Estimated by a model fitted to DFT

{"formula": "monoclinic hafnia", "case": "nitrogen–copper defect pair (N_i–Cu_i)", "xc": "ML-estimated HSE06", "remark": "shallow levels aren't counted", "(0/+1) thermodynamic transition level above the valence band edge [eV]": 2.53}
{"formula": "alpha-gallium(III) nitride", "case": "gallium–niobium defect pair (Ga_i–Nb_Ga)", "xc": "ML-HSE06", "remark": "shallow levels aren't counted", "(+1/+2) thermodynamic transition level above the valence band edge [eV]": 1.99}
{"formula": "wurtzite beryllia", "sg": "P6_3mc", "case": "vacancy–titanium defect pair (VO–TiBe)", "xc": "ML-estimated HSE06", "remark": "shallow levels aren't counted", "(-4/-3) thermodynamic transition level above the valence band edge [eV]": 9.09}
{"formula": "wurtzite aluminum nitride", "sg": "P6_3mc", "case": "pair made of interstitial vanadium and a carbon atom occupying a nitrogen lattice site", "xc": "surrogate HSE06", "remark": "shallow levels aren't counted", "(-1/0) thermodynamic transition level above the valence band edge [eV]": 5.12}